Neural-network predictions for known or invented materials (not calculations)

[an ML model of a learned potential] amorphous Ta52Sc29Y19 oxide: volumetric mass density = 6.09 g/cm^3
[an ML model of a learned potential] melt-quenched amorphous Se0.4As0.31S0.29: volumetric mass density = 3.64 g/cm^3
[an ML model of a learned potential] melt-quenched amorphous Si0.66Ta0.19Al0.15O2.02: volumetric mass density = 3.16 g/cm^3
[an ML model of a learned potential] melt-quenched amorphous S0.54Ge0.26Ga0.2: volumetric mass density = 3.46 g/cm^3
[an ML model of a learned potential] amorphous Si60Y32Ti8 oxide: volumetric mass density = 3.27 g/cm^3
[an ML model of a learned potential] melt-quenched amorphous Y0.62Al0.32Ti0.06O1.53: volumetric mass density = 4.44 g/cm^3
[an ML model of a learned potential] melt-quenched amorphous Al0.54Sc0.33Si0.13O1.56: volumetric mass density = 3.14 g/cm^3
[an ML model of a learned potential] melt-quenched amorphous S0.8As0.13Te0.04Ga0.03: volumetric mass density = 2.56 g/cm^3